Ta2N3 (Pnma), N migration by the interstitial mechanism, path: the easiest by ML-r2SCAN on a learned potential's paths → migration energy 0.92 eV
Bi2 Te1 Tl2 (R-3m, no. 166), Bi_i diffusion, path: the easiest by ML-r2SCAN+rVV10 on a learned potential's paths → migration energy 0.32 eV
H4 Li6 O4 Te1 (Cmcm, no. 63), Li vacancy diffusion, ion charge: 2, path: the easiest by ML-HSE06 on a learned potential's paths → migration energy 0.35 eV
In1 Pa1 Pb2 S6 (P21/c, no. 14), In_i diffusion, ion charge: 1, path: the easiest by ML-HSE06 on a learned potential's paths → migration energy 0.70 eV
Cl1 Ni1 O3 (Pnma, no. 62), O vacancy diffusion, path: the easiest by ML-r2SCAN+U on a learned potential's paths → migration energy 1.03 eV
C4 Ga1 Ti8 (I4/m, no. 87), Ti vacancy diffusion, path: the easiest by ML-r2SCAN on a learned potential's paths → migration energy 2.30 eV
Hf12 O23 (P-4m2, no. 115), O_i diffusion, ion charge: 2, path: the easiest by ML-HSE06 on a learned potential's paths → migration energy 0.99 eV
Sr2LaAlPd4 (R3c), La migration by the vacancy mechanism, path: the easiest by ML-r2SCAN on a learned potential's paths → migration energy 1.16 eV
Ba1 Hg1 Sn1 (P63mc, no. 186), Ba_i diffusion, path: the easiest by ML-r2SCAN on a learned potential's paths → migration energy 0.63 eV
Mg1 O3 Zr1 (Pc, no. 7), Mg_i diffusion, ion charge: 2, path: the easiest by ML-HSE06 on a learned potential's paths → migration energy 1.56 eV
ZnBeS2 (I-42d), Zn migration by the vacancy mechanism, charge: 2, path: the easiest by ML-HSE06 on a learned potential's paths → migration energy 1.01 eV
C10H9BrO5 (P-1, no. 2), C vacancy diffusion, ion charge: 2, path: the easiest by ML-HSE06 on a learned potential's paths → migration energy 0.93 eV
Cd7 Te8 Zn1 (F-43m, no. 216), Cd_i diffusion, ion charge: 2, path: the easiest by ML-HSE06 on a learned potential's paths → migration energy 0.60 eV
SrGa2Se4 (Fd-3m), Sr migration by the interstitial mechanism, charge: 2, path: the easiest by ML-HSE06 on a learned potential's paths → migration energy 0.50 eV
Ag1 Ga1 S1 Se1 (P21/c, no. 14), Ag vacancy diffusion, ion charge: 1, path: the easiest by ML-HSE06 on a learned potential's paths → migration energy 0.34 eV
Bi2 Pt1 Rh1 (P-3m1, no. 164), Pt_i diffusion, path: the easiest by ML-r2SCAN on a learned potential's paths → migration energy 1.06 eV
Fe5 Si3 (I4/mcm, no. 140), Fe vacancy diffusion, path: the easiest by ML-r2SCAN on a learned potential's paths → migration energy 1.22 eV
Mg3 N13 Ti15 (P222, no. 16), N_i diffusion, path: the easiest by ML-r2SCAN on a learned potential's paths → migration energy 2.22 eV
Ni2 Sb1 Te2 (P63/mmc, no. 194), Ni vacancy diffusion, path: the easiest by ML-r2SCAN+rVV10 on a learned potential's paths → migration energy 1.72 eV
Cr1 Ga1 O4 (C2/m, no. 12), Ga_i diffusion, ion charge: 3, path: the easiest by ML-r2SCAN+U on a learned potential's paths → migration energy 0.52 eV
Au1 F6 Ga1 Si1 (P-1, no. 2), Si vacancy diffusion, ion charge: 1, path: the easiest by ML-r2SCAN on a learned potential's paths → migration energy 2.34 eV
Ba2 Ca1 O3 (C2/c, no. 15), O vacancy diffusion, ion charge: -2, path: the easiest by ML-r2SCAN on a learned potential's paths → migration energy 0.64 eV
ZnSi2Ni3O8 (R3m), Ni migration by the vacancy mechanism, charge: 2, path: the easiest by ML-HSE06 on a learned potential's paths → migration energy 1.08 eV
Fe1 Rh1 Ti4 (P4/mmm, no. 123), Rh_i diffusion, path: the easiest by ML-r2SCAN on a learned potential's paths → migration energy 0.70 eV
BaSrLaMnSiHF4 (R3m), Sr migration by the interstitial mechanism, charge: 1, path: the easiest by ML-HSE06 on a learned potential's paths → migration energy 0.91 eV
Al2 As4 Ba3 (C2/c, no. 15), Ba vacancy diffusion, ion charge: 2, path: the easiest by ML-HSE06 on a learned potential's paths → migration energy 0.82 eV
Cr4 Zn5 (I4/mmm, no. 139), Zn vacancy diffusion, path: the easiest by ML-r2SCAN on a learned potential's paths → migration energy 0.48 eV
O6 Si1 Ti2 (P-1, no. 2), Si vacancy diffusion, ion charge: 2, path: the easiest by ML-HSE06 on a learned potential's paths → migration energy 1.97 eV
Zr3GaO (Pnma), O migration by the vacancy mechanism, path: the easiest by ML-r2SCAN on a learned potential's paths → migration energy 2.21 eV
Ba1 O6 V2 (C2/m, no. 12), O vacancy diffusion, ion charge: -2, path: the easiest by ML-r2SCAN on a learned potential's paths → migration energy 0.28 eV
Ba5 O6 Zn1 (C2/m, no. 12), Ba_i diffusion, ion charge: 2, path: the easiest by ML-r2SCAN on a learned potential's paths → migration energy 0.56 eV
Ge2 Ta5 Ti1 (Cm, no. 8), Ge_i diffusion, path: the easiest by ML-r2SCAN on a learned potential's paths → migration energy 0.95 eV